Surrogate-model predictions

| Crystal | Theory | Remark | Separation work [J/m²] |
|---|---|---|---|
| La₂Zr₂O₇(110)/YF₃(010) | ML-estimated r2SCAN+rVV10 | - | 0.8 |
| Ni₂B(101)/Ho(0001) | ML-estimated r2SCAN+rVV10 | - | 4.2 |
| P21/c Pd7Se2(001) on P42/mnm SnO2(100) | ML-estimated r2SCAN+rVV10 | this method failed a lab check: work of separation | 0.9 |
| I4/mmm WSi2(110) on P63/mmc Ta2AlC(0001) | ML-estimated r2SCAN+rVV10 | - | 5.1 |